ML estimates for known or invented materials (not calculations).

When the Cu3Au(111)–ML Sb2Te3 interface is calculated with ML-r2SCAN+rVV10 with HSE06 band edges (remark: this method failed a lab check), the electron injection barrier is -0.3 eV.
We ran ML-r2SCAN+rVV10 with HSE06 band edges on the Sb(01-12)–ML Bi2Se3 interface (remark: this method failed a lab check) and found that its electron injection barrier is -0.7 eV.
We ran ML-r2SCAN+rVV10 with HSE06 band edges on the PtTe2–ML MoSe2 interface (remark: this method failed a lab check) and found that its electron injection barrier is 0.6 eV.
We ran ML-r2SCAN+rVV10 with HSE06 band edges on the PdTe2–ML MoSSe (S side down) interface (remark: this method failed a lab check) and found that its electron injection barrier is 0.5 eV.
We ran ML-r2SCAN+rVV10 with HSE06 band edges on the Ir(100)–ML ZrS2 interface (remark: this method failed a lab check) and found that its electron injection barrier is 0.7 eV.
We ran ML-r2SCAN+rVV10 with HSE06 band edges on the CoSi2(111)–ML SnSe2 interface (remark: this method failed a lab check) and found that its electron injection barrier is 0.0 eV.
We ran ML-r2SCAN+rVV10 with HSE06 band edges on the RuO2(110)–ML phosphorene interface (remark: this method failed a lab check) and found that its electron injection barrier is 0.4 eV.
When the Sb(01-12)–ML MoSSe (Se side down) interface is calculated with ML-r2SCAN+rVV10 with HSE06 band edges (remark: this method failed a lab check), the electron injection barrier is 0.7 eV.
When the NbS2–ML SnO interface is calculated with ML-r2SCAN+rVV10 with HSE06 band edges (remark: this method failed a lab check), the electron injection barrier is 3.2 eV.
When the Pb(111)–ML GaTe interface is calculated with ML-r2SCAN+rVV10 with HSE06 band edges (remark: this method failed a lab check), the electron injection barrier is 0.4 eV.
We ran ML-r2SCAN+rVV10 with HSE06 band edges on the Hf(10-10)–ML WS2 interface (remark: this method failed a lab check) and found that its electron injection barrier is 0.8 eV.
We ran ML-r2SCAN+rVV10 with HSE06 band edges on the PtTe–ML GeS interface (remark: this method failed a lab check) and found that its electron injection barrier is 1.6 eV.